Surrogate-model predictions

ML-r2SCAN+rVV10 predicts that a tetragonal NiF2(100)/cubic BaS(100) junction has a work of separation (WoS) of 0.76 J/m². ML-r2SCAN+rVV10 gives Fm-3m HfC(100) on Pm-3m ScPt(110) a work of separation (WoS) of 2.06 J/m². ML-r2SCAN+rVV10 gives a Mn5Si3-type Ti5Si3(0001)/rhombohedral KPrO2(0001) junction (remark: this method failed a lab check: work of separation) a work of separation (WoS) of 0.86 J/m². ML-r2SCAN+rVV10 gives a pyrite-type PdSb2(100)/tetragonal CuAu(001) junction a work of separation (WoS) of 2.28 J/m². ML-r2SCAN+rVV10 gives a trigonal Ti2O(01-11)/zircon-type NbBO4(110) junction (remark: this method failed a lab check: work of separation) a work of separation (WoS) of 2.45 J/m². ML-r2SCAN+rVV10 predicts that a FeB-type TiB(001)/tetragonal K2MgH4(001) junction (remark: this method failed a lab check: work of separation) has a work of separation (WoS) of 1.05 J/m². ML-r2SCAN+rVV10 predicts that a tetragonal Ta5Ge3(110)/cubic HfO2(110) junction (remark: this method failed a lab check: work of separation) has a work of separation (WoS) of 2.68 J/m². ML-r2SCAN+rVV10 gives a trigonal Te(10-10)/tetragonal AgInSe2(110) junction a work of separation (WoS) of 0.4 J/m². ML-r2SCAN+rVV10 predicts that a face-centered cubic Au(100)/orthorhombic MoO3(100) junction (remark: this method failed a lab check: work of separation) has a work of separation (WoS) of 0.47 J/m². ML-r2SCAN+rVV10 gives a rhombohedral InSe(0001)/orthorhombic AgCuS(100) junction a work of separation (WoS) of 0.25 J/m². ML-r2SCAN+rVV10 predicts that a hexagonal Pt2Ge(11-21)/monoclinic AlNbO4(20-1) junction (remark: this method failed a lab check: work of separation) has a work of separation (WoS) of 0.66 J/m². ML-r2SCAN+rVV10 predicts that a L12 Ni3Si(111)/tetragonal HfSiS(001) junction has a work of separation (WoS) of 1.28 J/m². ML-r2SCAN+rVV10 predicts that a WC-type ZrTe(10-10)/TiSi2(111) [Fddd] junction has a work of separation (WoS) of 0.65 J/m². ML-r2SCAN+rVV10 predicts that a hexagonal Zn(0001)/cubic Ta3Al2C(100) junction has a work of separation (WoS) of 2.95 J/m². ML-r2SCAN+rVV10 predicts that C2/c Li3TaO4(001) on Fd-3m CoAl2O4(100) has a work of separation (WoS) of 1.88 J/m². ML-r2SCAN+rVV10 predicts that P4mm BaTiO3(100) on Fm-3m NiO(100) has a work of separation (WoS) of 2.7 J/m².